Neural-network predictions for real and hypothetical materials (not calculations).

ML-r2SCAN+rVV10 predicts that monoclinic HfCdBH8N3 in P2_1/m has a hole mass of 1.10 m_e. ML-r2SCAN+U and HSE06 gives tetragonal Na2BaPbO4 in P-4m2 a static permittivity of 12.9. ML-DFT (r2SCAN) predicts that a neutral missing In atom in orthorhombic TiPd5In4 in Cmmm (In-rich) has a defect formation energy of 1.05 eV. ML-hybrid DFT (HSE06) predicts that triclinic Ag2Co3(As2O7)2 in P-1 has an electronic permittivity of 3.48. ML-r2SCAN+D3 predicts that amorphous Ge29Te50Se21 (remark: a learned potential made the glass) has a formation energy of -0.01 eV/atom. ML-r2SCAN+rVV10 predicts that triclinic YRhOsS5 in P-1 has a bulk modulus of 107 GPa. ML-r2SCAN+rVV10 gives K4IBr3 in Cmmm a predicted band gap of 4.61 eV. ML-hybrid DFT (HSE06) predicts that tetragonal NiTaO4 in I4_1md has an electronic permittivity of 6.89. ML-DFT (r2SCAN) predicts that amorphous Ta35Ti25Hf24Ni16 oxide (remark: a learned potential made the glass) has a static dielectric constant of 20.1. ML-hybrid DFT (HSE06) gives a-GaTeSe (atomic ratio Ga:Te:Se = 12:73:15) (remark: a learned potential made the glass) a predicted gap without tail states of 1.25 eV. ML-r2SCAN+rVV10 with HSE06 band edges predicts that Se vacancy in Mg2Cd2Te3Se in P-4m2 (in the growth that favours it most) (remark: further charges may be stable) has a formation energy with Fermi level in mid gap of 1.71 eV. ML-DFT (r2SCAN) gives orthorhombic Li3Ag14IBr18 in Fmm2 a bulk modulus of 25.9 GPa. ML-r2SCAN+U gives the (010) surface of SrGe2O5 in P212121 an ionization energy of 6.61 eV. ML-DFT (r2SCAN) gives a cubic Co3InC(110) slab in Pm-3m a surface energy of 2.01 J/m2. ML-DFT (r2SCAN) predicts that Cu2HgO3 in I-4 has a static permittivity of 15.7. ML-r2SCAN+D3 gives amorphous Sb12Si50Te38 (remark: a learned potential made the glass) a predicted gap without tail states of 1.22 eV. an ML model of an optimally tuned hybrid with spin-orbit coupling predicts that orthorhombic Ga5Sb3S3 in Pna2_1 has a predicted band gap of 1.45 eV. ML-DFT (r2SCAN) gives the (10-10) surface of CsTa16C8P4Se8 in P-6m2 an adsorption energy of N by r2SCAN of -0.86 eV. ML-r2SCAN with HSE06 band edges predicts that a Sn contact to SiGe (110) (remark: this method failed a lab check) has an electron barrier of 0.78 eV. ML-DFT (r2SCAN) gives the (113) surface of Ti3O2 in P4/mmm a surface energy of 1.77 J/m2. ML-DFT-PBEsol predicts that monoclinic Sr3AgIn in P2_1/m has an energy of formation of -0.27 eV/atom. ML-DFT (r2SCAN) predicts that rhombohedral Ti15Al2Ga3N20 in R3m has a shear modulus of 156 GPa. ML-r2SCAN+rVV10 with HSE06 band edges predicts that the Sb2Te3 (0001) (R-3m)/Si3Ge (210) (P-4m2) [diamond structure (310)] interface has a valence offset (film less substrate) of 0.18 eV. ML-DFT (r2SCAN) predicts that orthorhombic KMg4(PO4)3 in Pnnm has a mean electron mass of 0.50 m_e.